Estimated by a model fitted to DFT

When F on the C sublattice as a nearest neighbour of substitutional F on the C site in 4H-SiC is calculated with ML-predicted HSE06 (remark: shallow levels aren't counted), the transition level below conduction band (+4/+2) is 2.44 eV.
When the nearest-neighbour configuration of a single Ge atom replacing Si and the Nb-on-Si substitution in β-Si3N4 is calculated with estimated HSE06 (remark: shallow levels aren't counted), the E_C − ε(-1/-2) is 1.21 eV.
We ran ML-estimated HSE06 on the Sr_B substitutional defect next to As at a site normally held by B in h-BN (space group P63/mmc) (remark: shallow levels aren't counted) and found that its -1/-2 transition level relative to the CBM (downward) is 0.28 eV.
We ran ML-HSE06 on the Ge_Si substitutional defect adjacent to the V_Si defect in zinc-blende SiGe (space group F-43m) (an ordered alloy) (remark: shallow levels aren't counted) and found that its +1/0 thermodynamic level below the CBM is 0.97 eV.